Crystal & Symmetry & Case & Functional & Remark & Ionization energy [eV] \\
\hline
(311̄) Ca₂Mn₃O₈ surface & C2/m, No. 12 & from the bulk band edges & ML-r2SCAN+U & - & 6.54 \\
(100) Al₈Ga₇CuTe₁₆ surface & I4/mcm, No. 140 & from the bulk band edges & ML-DFT-HSE06 & - & 4.84 \\
(101̄) Na₃Mn₂VO₆ surface & C2/m, No. 12 & from the bulk band edges & ML-DFT-HSE06 & - & 4.08 \\
Ca₂O(SeO₄) & C2/m, No. 12 & (100) surface, from the bulk band edges & ML-DFT-r2SCAN & - & 6.46 \\
CaH2P4O12 & P21/c & (11-1) surface, from the bulk band edges & ML-DFT-r2SCAN & - & 8.79 \\
(001) C₇H₇NO₃ surface & P1̄, No. 2 & from the bulk band edges & ML-DFT-r2SCAN & - & 5.75 \\
In3SnP7 & P21/m & (001) surface, from the bulk band edges & ML-DFT-HSE06 & - & 4.89 \\
(101̄1) Cs₃Bi₂Br₉ surface & P3̄m1, No. 164 & from the bulk band edges & ML-DFT-HSE06 & - & 6.55 \\
(118) Cs₄Ru₂OI₁₀ surface & I4/mmm, No. 139 & from the bulk band edges & ML-r2SCAN+rVV10 & - & 5.30 \\
LaHf2F11 & Ibam & (100) surface, from the bulk band edges & ML-DFT-HSE06 & - & 11.68 \\
LaAgSe2 & P21/c & (010) surface, from the bulk band edges & ML-DFT-HSE06 & - & 5.49 \\
(121̄) LaAs₂ surface & P2₁/c, No. 14 & from the bulk band edges & ML-r2SCAN+rVV10 & - & 3.87 \\
(110) Rb₃AlAs₂ surface & C2/c, No. 15 & from the bulk band edges & ML-r2SCAN+rVV10 & - & 2.08 \\
(101̄0) PrTm₂TeSO₇ surface & P321, No. 150 & from the bulk band edges & ML-DFT-HSE06 & 4f levels left out & 5.05 \\
(110) Mn₂GeO₅ surface & I4₁md, No. 109 & from the bulk band edges & ML-DFT-r2SCAN & - & 6.28 \\
(010) Mn₃Sb₄(As₂H₄)₂(OH)₂S₈ surface & P1̄, No. 2 & from the bulk band edges & ML-DFT-HSE06 & - & 5.57 \\
Na2GeAs2 & Ibam & (010) surface, from the bulk band edges & ML-DFT-HSE06 & - & 3.89 \\
C8H5ClN2O & P21/c & (112) surface, from the bulk band edges & ML-DFT-HSE06 & - & 6.34 \\
C16H16CuN2O10 & P-1 & (001) surface, from the bulk band edges & ML-DFT-HSE06 & - & 6.67 \\
Li4Mg3Mn2V3Br20 & C2/c & (111) surface, from the bulk band edges & ML-DFT-HSE06 & - & 6.49 \\
(001) CaTiN₂ surface & P4/nmm, No. 129 & from the bulk band edges & ML-DFT-HSE06 & - & 3.44 \\
(100) BaSr₃OTe₃ surface & P4/nmm, No. 129 & from the bulk band edges & ML-DFT-HSE06 & - & 4.57 \\
Sr2CdWO6 & I4/m & (101) surface, from the bulk band edges & ML-r2SCAN+U & - & 4.66 \\
CsPbI3 & P63/mmc & (11-20) surface, from the bulk band edges & ML-DFT-HSE06 & - & 6.01 \\
NaZn2AlS4 & Pmn21 & (010) surface, from the bulk band edges & ML-DFT-r2SCAN & - & 6.16 \\
(100) SrMoO₄ surface & I4₁/amd, No. 141 & from the bulk band edges & ML-DFT-r2SCAN & - & 7.95 \\
(105) Sr₂CaCu₈Ni₄O₁₅ surface & Immm, No. 71 & from the bulk band edges & ML-r2SCAN+U & - & 4.74 \\
(101̄) Ca₃MnO₂(CO₃)₂ surface & C2/m, No. 12 & from the bulk band edges & ML-r2SCAN+U & - & 4.73 \\
(001) CsBH₄ surface & P4₂/nmc, No. 137 & from the bulk band edges & ML-DFT-HSE06 & - & 7.15 \\
(102) AcAg₂O₄ surface & C2/c, No. 15 & from the bulk band edges & ML-DFT-r2SCAN & - & 5.06 \\
FePtAsO6 & P-31c & (0001) surface, from the bulk band edges & ML-r2SCAN+U & - & 8.17 \\
(101) ScF₃ surface & Pnna, No. 52 & from the bulk band edges & ML-DFT-HSE06 & - & 11.96 \\